{"formula": "OsO₂(110) covered by Ca(001)", "xc": "ML-r2SCAN+rVV10", "remark": "this method failed a lab check", "interfacial work of separation [J m-2]": 3.7}
{"formula": "N-terminated tungsten carbide-type TaN(10−12) covered by Rh(001)", "xc": "ML-r2SCAN+rVV10", "remark": "this method failed a lab check", "interfacial work of separation [J m-2]": 3.1}
{"formula": "NaTaO₃(010) covered by Ca(111)", "xc": "ML-r2SCAN+rVV10", "remark": "this method failed a lab check", "interfacial work of separation [J m-2]": 1.2}
{"formula": "Pt(001) on NbB(010) (CrB structure)", "xc": "ML-r2SCAN+rVV10", "remark": "this method failed a lab check", "interfacial work of separation [J m-2]": 5.5}
{"formula": "tetragonal zirconia-type ZrO₂(101) covered by CoAl(110)", "xc": "ML-r2SCAN+rVV10", "remark": "this method failed a lab check", "interfacial work of separation [J m-2]": 1.4}
{"formula": "K(110) on BaF2(110) (fluorite structure)", "xc": "ML-r2SCAN+rVV10", "remark": "this method failed a lab check", "interfacial work of separation [J m-2]": 0.3}
{"formula": "AgMg(110) on Nb2O5(100) (B-type pentoxide structure)", "xc": "ML-r2SCAN+rVV10", "remark": "this method failed a lab check", "interfacial work of separation [J m-2]": 1.3}
{"formula": "Rh(001) on HfGeO4(001) (scheelite structure)", "xc": "ML-r2SCAN+rVV10", "remark": "this method failed a lab check", "interfacial work of separation [J m-2]": 1.6}
{"formula": "Ba(110) on TiO2-ended SrTiO3(001) (cubic perovskite structure)", "xc": "ML-r2SCAN+rVV10", "remark": "this method failed a lab check", "interfacial work of separation [J m-2]": 2.1}
{"formula": "C54-type TiSi₂(010) covered by Cu(111)", "xc": "ML-r2SCAN+rVV10", "remark": "this method failed a lab check", "interfacial work of separation [J m-2]": 3.1}
{"formula": "Au(111) on V-ended V2AlC(0001) (211 MAX structure)", "xc": "ML-r2SCAN+rVV10", "remark": "this method failed a lab check", "interfacial work of separation [J m-2]": 4.2}
{"formula": "MoO₂(100) covered by NiAl(110)", "xc": "ML-r2SCAN+rVV10", "remark": "this method failed a lab check", "interfacial work of separation [J m-2]": 1.6}